# A fitted model's guesses for possibly hypothetical materials

Crystal & Space group & Method & Theoretical maximum power conversion efficiency of a 0.5 μm thick solar cell from direct absorption [%] \\
\hline
NaLi$_{15}$Ta$_{16}$O$_{48}$ & P-1, no. 2 & ML-r2SCAN shifted to the HSE06 gap & 0.1 \\